the YHfGa3 (001) surface (Immm) was studied in ML-r²SCAN, where its γ_surf equals 1.29 J/m^2.
the Sr3NiAg (10-1) surface (C2/m) was studied in ML-r²SCAN, where its γ_surf equals 0.41 J/m^2.
Within ML-r²SCAN, the HoTi6O3 (10-13) surface (P6_3/mmc) is found to have a γ_surf of 1.92 J/m^2.
Within ML-r²SCAN, the (010) surface of Mg3Pt4Cu (Imma) is found to have a γ_surf of 1.59 J/m^2.
the RbAuO (105) surface (I4/mmm) was studied in ML-r²SCAN, where its γ_surf equals 0.32 J/m^2.
Within ML-r²SCAN, the MgIn3Sn2 (010) surface (Cmmm) is found to have a γ_surf of 0.35 J/m^2.
Within ML-r2SCAN+rVV10, the (01-11) surface of Be3Te2Se (P3) is found to have a γ_surf of 0.61 J/m^2.
the Mn3Ni2 (100) surface (P4/mmm) was studied in ML-r²SCAN, where its γ_surf equals 2.07 J/m^2.